# Properties predicted by machine learning for materials that may not exist (not first-principles results)

When Ba2SnI3 in P-3m1 is calculated with ML-r2SCAN+rVV10, the bulk modulus is 17.1 GPa.
We ran ML-r2SCAN+U on Ba2YNO6 in P21/c and found that its shear modulus is 60 GPa.
When orthorhombic BiSb<sub>3</sub>H<sub>4</sub>O<sub>8</sub> in C222<sub>1</sub>, #20 is calculated with ML-r2SCAN meta-GGA, the electronic permittivity by r2SCAN is 4.30.
When the (10-13) facet of trigonal MoAu<sub>3</sub>Sn<sub>4</sub> intermetallic in P-3m1, #164 is calculated with ML-RPBE, the adsorption energy of O by RPBE is 0.09 eV.
We ran an ML model of a dielectric-dependent hybrid+SOC on the PbTi<sub>0.75</sub>Zr<sub>0.25</sub>O<sub>3</sub>/SrSn<sub>0.75</sub>Hf<sub>0.25</sub>O<sub>3</sub> heterojunction, pseudomorphic on CaZrO<sub>3</sub>(001) (remark: this method failed a lab check) and found that its hole barrier from the first layer into the second is 1.69 eV.
When Co<sub>2</sub>Si (001) (Pnma) on top of Ca<sub>2</sub>ZnN<sub>2</sub> (110) (I4/mmm), lattice match 2 is calculated with ML-r2SCAN+rVV10 with HSE06 band edges (remark: this method failed a lab check), the electron barrier is 0.26 eV.
When the SiO<sub>2</sub>–Ir<sub>3</sub>Pb interface is calculated with ML-r2SCAN meta-GGA (remark: a learned potential made the glass; this method failed a lab check), the effective work function is 4.17 eV.
When VRh<sub>3</sub> on top of ZnS (110) is calculated with ML-r2SCAN meta-GGA, the interface energy is 1.12 J/m².
When the Td-MoTe<sub>2</sub>–ZrS<sub>3</sub> monolayer interface is calculated with ML-r2SCAN+rVV10 with HSE06 band edges (remark: this method failed a lab check), the electron barrier is 0.25 eV.
When I4/mmm Ba4Sb2O(101) on C2/m SrBi2O4(100) is calculated with ML-r2SCAN+rVV10 with HSE06 band edges, the valence offset (film less substrate) is 2.72 eV.
When the (02-27) surface of Sr2LaCoO5 in R3 (from the bulk band edges) is calculated with ML-HSE06 hybrid DFT, the ionization energy is 5.11 eV.
We ran ML-r2SCAN meta-GGA on a neutral N monovacancy in rhombohedral Na<sub>3</sub>BaMoN<sub>3</sub> (sodium barium molybdenum nitride) in R-3, #148 (in the nitrogen-rich limit) and found that its defect formation energy is 2.96 eV.